Predictions of a model fitted to DFT for possibly hypothetical materials (not calculations)

compound & space group & case & theory & result \\
\hline
In2O5 & C2/c & (20-1) surface & ML-RPBE & H adsorption energy (RPBE) -0.82 eV \\
Ac6Zr3Co2Ag2S19 & P4/nmm & (102) surface & an ML model of the study of adsorption in HSE06 (starting from r2SCAN+rVV10's structures) & HSE06 adsorption energy of CO -0.98 eV \\
L21 Ni2FeSn & - & (110)-oriented surface & ML-RPBE & O adsorption energy (RPBE) 0.02 eV \\
ordered Mg0.5Zn0.5Se & I-42d & (110)-oriented surface & ML-r2SCAN & F adsorption energy (r2SCAN) 0.43 eV \\